Estimates for ideal, clean interfaces

Calculations on the cubic perovskite-type KTaO3(110)/Al(001) interface with surrogate r2SCAN+rVV10 (remark: this method failed a lab check: a work of adhesion's change between two substrates) yield an interfacial work of separation of 1.12 J m-2.